# Learned estimates of DFT results for possibly hypothetical materials

[ML-r2SCAN+rVV10 with HSE06 band edges] Cu(001)–NaF(001) (rock salt type) interface: n-SBH = 3.98 eV
[ML-r2SCAN on a learned potential's paths] Co3Sr2O8 [R-3m], O diffusion via vacancies, ion charge: -2, path: the easiest: E_mig = 1.29 eV
[ML-r²SCAN] MgGeWN4 [R3]: orientation-averaged linear expansion coefficient α(300 K) = 1.9 ×10⁻⁶ K⁻¹
[ML-r2SCAN+rVV10] P63/mmc Al5C3N(0001) on I41/amd Mg2NF(001), fit 3 (remark: this method failed a lab check): interface separation energy = 1.33 J/m2
[ML-r2SCAN+rVV10] Se5Te [C2/c], (001) facet: valence band maximum below the vacuum level = 5.19 eV
[ML-r2SCAN, quasi-harmonic to first order] Y6B4AgTe [Cmcm]: r2SCAN-calculated average linear thermal expansivity at room temperature = 11.2 ×10⁻⁶ K⁻¹
[ML-r2SCAN+rVV10 with HSE06 band edges] GaTe [P6_3/mmc], Te-site I (remark: further charges may be stable): (+1/0) level relative to the valence band maximum = 0.71 eV
[ML-HSE06] Pb4(BO3)I6·H2O [P2_1/m]: predicted electronic band gap = 2.49 eV
[ML-r2SCAN+rVV10] NpRa2S6 [P4_2/nmc], at 300 K: isotopically pure lattice thermal conductivity = 1.84 W m⁻¹ K⁻¹
[ML-r²SCAN] AcMnCu3Ge [P4/nmm], neutral Mn vacancy, Mn-rich: ΔEf = 0.83 eV
[ML-r²SCAN] InY3Li2S8 [C2/c], neutral S vacancy, S-rich: ΔEf = 0.48 eV
[ML-HSE06] Pa3ScSr3O10 [P4/mmm]: predicted electronic band gap = 0.00 eV